Wherever a method is named below, the value is a machine-learned estimate of what it would give, not a calculation or measurement. Some random noise has been added.

The value we adopt for the surrogate HSE06 pair stabilization energy (energy saved by combining two neutral defects into a neutral complex) of a single Sc atom replacing Te adjacent to the Cr-on-Te substitution in monolayer MoTe2 is 1.14 eV.
The surrogate HSE06 number for the binding energy (neutral pair relative to its separate neutral parts, positive if bound) of one Zr atom in an interstitial position and the Sr-on-Ge substitution in adjacent positions in the quartz-type GeO2 lattice is 8.1 eV.
When Zr substituting for Ga with interstitial Zn as its nearest neighbour in InGaAs2 is treated with surrogate HSE06, the defect binding energy (pair and separate parts all uncharged, positive means bound) is 0.98 eV.
Within the surrogate HSE06 approximation, the binding energy (cost of moving the two defects far apart, all species neutral) for a single Si atom replacing O and an interstitial B atom on neighbouring sites in bixbyite In2O3 takes the value 0.68 eV.
Result for substitutional Sc on the Cd site next to a vacancy on the Te sublattice in zinc-blende CdTe, surrogate HSE06 level, pairing energy (isolated neutral defects minus neutral pair, positive if bound): about 0.2 eV.
Surrogate HSE06 predicts the pair stabilization energy (energy saved by combining two neutral defects into a neutral complex) for the 1NN complex of the Be_Ga substitutional defect with one Pd atom in an interstitial position in zinc-blende GaP to be about 1.6 eV.
With exchange and correlation described by surrogate HSE06, the defect-pair binding energy (all species neutral, positive for attraction) for a complex of As on the O sublattice and the Ce monovacancy at nearest-neighbour separation in fluorite CeO2 is 5.75 eV.
Within surrogate HSE06, the pair binding energy for bixbyite Sc2O3 containing one Te atom in place of a host O atom and an interstitial Au atom as nearest neighbours (remark: all defects neutral) comes to 1.1 eV.
Applied to the 1NN complex of substitutional In on the C site with one Zn atom in an interstitial position in C (Fd-3m), surrogate HSE06 gives the binding energy (cost of moving the two defects far apart, all species neutral) as 4.69 eV.
